Values estimated by a neural network for known or invented materials.

Crystal & Space group & Method & Result \\
\hline
Nb₂TiInO₆ (0001) surface & No. 193 & ML-r2SCAN meta-GGA & γ_surf 0.1 J/m² \\
C₄H₁₀CaS₈O₆ & No. 2 & ML-r2SCAN+rVV10 & electron effective mass 5 m0 \\